Estimated by a model fitted to DFT

CuPd (110) in contact with Al-terminated LiAlO2 (101) (γ-LiAlO2 structure); ML-estimated r²SCAN+rVV10 (remark: this method failed a lab check: a work of adhesion's change between two substrates); separation work: 1.4 J/m^2
Cmm2 V2MoO8(010) on F-43m AlP(110); ML-estimated r²SCAN+rVV10; ideal work of separation (W_sep): 1.8 J/m^2
MnPd (001)/Ir3Si4 (100) junction; ML-estimated r²SCAN+rVV10; ideal work of separation (W_sep): 3.7 J/m^2
Fe (110) in contact with ZrO2 (101) (tetragonal zirconia structure); ML-estimated r²SCAN+rVV10 (remark: this method failed a lab check: a work of adhesion's change between two substrates); separation work: 1.8 J/m^2
BaAg5 (10-10)/MgSiAs2 (001) junction; ML-estimated r²SCAN+rVV10 (remark: this method failed a lab check: work of separation); ideal work of separation (W_sep): 1.5 J/m^2
Cs (110)/Bi2Ir2O7 (110) junction; ML-estimated r²SCAN+rVV10; ideal work of separation (W_sep): 1.4 J/m^2
Nb5B6 (010)/PdTe (10-10) junction; ML-estimated r²SCAN+rVV10; ideal work of separation (W_sep): 3.2 J/m^2
NaBr (100)/AlInP2 (100) [zincblende (110)] junction; ML-estimated r²SCAN+rVV10; ideal work of separation (W_sep): 0.3 J/m^2
ScPt (110)/Er (0001) junction; ML-estimated r²SCAN+rVV10; ideal work of separation (W_sep): 2.8 J/m^2
CsICl2 (01-12)/GaSe (0001) (P63/mmc) junction; ML-estimated r²SCAN+rVV10; ideal work of separation (W_sep): 0.2 J/m^2
La2Sn2O7 (100)/Bi2SiO5 (100) junction; ML-estimated r²SCAN+rVV10; ideal work of separation (W_sep): 1.9 J/m^2
I4/mmm NbGa3(101) on Pm-3m Ni3Si(110); ML-estimated r²SCAN+rVV10; ideal work of separation (W_sep): 4.2 J/m^2
ScPt3 (100)/BaZrN2 (001) junction; ML-estimated r²SCAN+rVV10 (remark: this method failed a lab check: work of separation); ideal work of separation (W_sep): 2.1 J/m^2
YSe (100)/NiS (10-11) junction; ML-estimated r²SCAN+rVV10; ideal work of separation (W_sep): 2 J/m^2
AlB2-type YSi2 (11-20)/InP (111)B junction; ML-estimated r²SCAN+rVV10 (remark: this method failed a lab check: work of separation); ideal work of separation (W_sep): 1.3 J/m^2
WO3 (001)/Sb2Te3 (0001) junction; ML-estimated r²SCAN+rVV10; ideal work of separation (W_sep): 0.3 J/m^2
Ti (10-10)/Ti2C (100) junction; ML-estimated r²SCAN+rVV10; ideal work of separation (W_sep): 3.8 J/m^2
Ca3BiN (100)/SrSe (100) junction; ML-estimated r²SCAN+rVV10; ideal work of separation (W_sep): 0.7 J/m^2
R-3m PdCoO2(01-12) on Fm-3m SrF2(110); ML-estimated r²SCAN+rVV10 (remark: this method failed a lab check: work of separation); ideal work of separation (W_sep): 0.7 J/m^2
ZrRh3 (110)/Ti5Al2C3 (0001) junction; ML-estimated r²SCAN+rVV10; ideal work of separation (W_sep): 5.3 J/m^2
Ru5Si3 (110)/Ti2AlC (0001) junction; ML-estimated r²SCAN+rVV10; ideal work of separation (W_sep): 5.1 J/m^2
PdS (001)/PbBrF (001) junction; ML-estimated r²SCAN+rVV10; ideal work of separation (W_sep): 0.3 J/m^2
Sr3SnO (110)/BaI2 (101) junction; ML-estimated r²SCAN+rVV10 (remark: this method failed a lab check: work of separation); ideal work of separation (W_sep): 0.7 J/m^2
Nb3Te4 (10-10)/BiGaO3 (001) junction; ML-estimated r²SCAN+rVV10 (remark: this method failed a lab check: work of separation); ideal work of separation (W_sep): 1 J/m^2